ML estimates for possibly hypothetical materials.

amorphous Sb25Te28Se29In18 by ML-r²SCAN with HSE06's shift (remark: a learned potential made the glass; this method failed a lab check) → predicted Tauc gap 0.98 eV
melt-quenched amorphous zirconium zinc silicon oxide (Zn/(Zr+Zn+Si) = 0.23, Si/(Zr+Zn+Si) = 0.21) by ML-r²SCAN with HSE06's shift (remark: a learned potential made the glass; this method failed a lab check) → predicted Tauc gap 5.25 eV